Surrogate-model predictions

When mobile interstitial Fe in the 0 charge state in GaN (P63mc) (wurtzite) is calculated with ML-predicted r2SCAN, the migration barrier is 0.96 eV. When substitutional Be on the Zn sublattice diffusing with a Zn vacancy carrying total charge -2 in ZnS (zinc-blende) is calculated with surrogate r2SCAN, the kinetic barrier to long-range diffusion is 1.57 eV. We ran ML-HSE06 on Re interstitial in the 0 charge state in GaAs (F-43m) (zinc-blende) and found that its migration enthalpy is 1.1 eV. We ran ML-HSE06 on the interstitial Al atom in charge state +1 in ZrO2 (tetragonal) and found that its migration barrier is 1.8 eV. We ran ML-estimated r2SCAN on vacancy-mediated C diffusion in NiSi2 (Fm-3m) (fluorite-type, on Ni's site, paired with a vacancy of Ni) and found that its migration barrier is 2.8 eV. We ran surrogate HSE06 on migration of the vanadium interstitial in indium phosphide (InP) (No. 216) (zinc-blende, +5 charge state) and found that its migration barrier is 2.3 eV. When interstitial Fe carrying total charge +2 in Al2O3 (C2/m) (θ-phase) is calculated with estimated r2SCAN, the migration enthalpy is 0.58 eV. We ran ML-r2SCAN on interstitially diffusing Br [-1] in Cu2O (Pn-3m) (cuprite) and found that its hopping barrier for long-range diffusion is 0.53 eV. When Mn_i, q = +1 in Ga2O3 (β-phase) is calculated with ML-predicted r2SCAN, the hopping barrier for long-range diffusion is 0.32 eV. When Mn in interstitial configuration [+1] in SnO2 (rutile) is calculated with surrogate r2SCAN, the kinetic barrier to long-range diffusion is 0.63 eV. We ran ML-estimated r2SCAN on vacancy-assisted Se on O sites (with V_O), q = 0 in HfO2 (Pca21) (polar orthorhombic) and found that its migration barrier is 2.96 eV. When vacancy-mediated As diffusion in SiC (P63mc) (4H, on C's site, paired with a vacancy of C, charge -1) is calculated with ML-predicted r2SCAN, the long-range migration barrier is 3.96 eV. When C on interstitial sites, q = 0 in wurtzite BeO is calculated with ML-predicted r2SCAN, the activation energy for migration is 1.96 eV. We ran ML-estimated HSE06 on Cl in interstitial configuration with charge +1 in Y2O3 (Ia-3) (bixbyite) and found that its migration enthalpy is 1.66 eV. We ran ML-estimated r2SCAN on Mn_int in the +1 charge state in Si3N4 (β-phase) and found that its hopping barrier for long-range diffusion is 0.22 eV. We ran ML-r2SCAN on the Zn interstitial with charge +3 in TiO2 (I41/amd) (anatase) and found that its migration enthalpy is 0.94 eV.